1. MgWSiN4 (space group R3, rhombohedral): ML-r²SCAN average LTC at room temperature excluding isotope scattering, from r2SCAN Boltzmann transport calculations 20.4 W/mK